The ML-estimated electrical resistivity of intermetallic CoFe3Pr4 (P213) is of order 140 microhm-centimetres.